Machine-learning estimates, not calculations

ML-estimated HSE06 run on monoclinic HfO2 (P21/c), complex of a Li atom at an interstitial site and a Ni interstitial finished: energy lowering upon pairing, Li_i(+1) + Ni_i(-1) → Li_i–Ni_i(0) = 0.55 eV
surrogate HSE06 run on 4H-SiC, mobile interstitial W carrying total charge +3 finished: migration barrier = 2.48 eV
ML-HSE06 run on wurtzite GaN (P63mc), 1NN complex of interstitial Cu with As substituting for N finished: stabilization energy of the pair in As_N(0) + Cu_i(+1) → As_N–Cu_i(+1) = 0.33 eV
ML-estimated HSE06 run on zinc-blende GaAs, complex of a beryllium atom occupying a gallium site and an extra, interstitial iron atom finished: binding energy (positive if they attract) (Be_Ga(-1) + Fe_i(0) → Be_Ga–Fe_i(-1)) = 0.15 eV
ML-predicted HSE06 run on c-Si, chromium interstitial next to interstitial lithium (remark: shallow levels aren't counted) finished: +2/+1 level relative to the VBM = 0.63 eV
ML-r2SCAN run on Al2O3 (C2/m), mobile interstitial Co [+3], θ-phase finished: long-range migration barrier = 1.39 eV
ML-predicted HSE06 run on C (Fd-3m), Al_C substitutional defect in the first coordination shell of interstitial Mn finished: binding energy (positive if they attract) (Fermi level at the conduction band's bottom) = 0.77 eV
estimated HSE06 run on monoclinic ZrO2, substitutional Ba on the Zr site next to one Ga atom in place of a host Zr atom (remark: shallow levels aren't counted) finished: transition level below conduction band (0/-1) = 4.37 eV